Within ML-r2SCAN+rVV10 with HSE06 band edges, the Na_Li defect in Li6SeS3 in R-3 (remark: further charges may be stable) is found to have a (+/0) defect level above the top of the valence band of 0.4 eV.

the Al2O3–RuZr interface, interfacial oxygen 4.5 nm⁻² was studied in ML-DFT (r2SCAN) (remark: a learned potential made the glass), where its work of adhesion Wad for rigid separation equals 3.2 J/m2.